Values estimated by a neural network for materials that may not exist (not calculations)

When MgHf₅Ga₆ (C2/m) is calculated with ML-DFT (r2SCAN), the λ × ρ0 is 18.3 ×10⁻¹⁶ Ω m².
We ran ML-DFT (r2SCAN) on Sr₂CaAu₂ (Immm) and found that its ρ × λ (worst axis) is 25.2 ×10⁻¹⁶ Ω m².
We ran ML-DFT (r2SCAN) on ZnSnO₃ (P2₁/c) and found that its vibrational free energy at 50 K is 64.1 meV per atom.
When Pd2HfF8 (C2/m) is calculated with ML-DFT (r2SCAN), the Young's modulus is 51 GPa.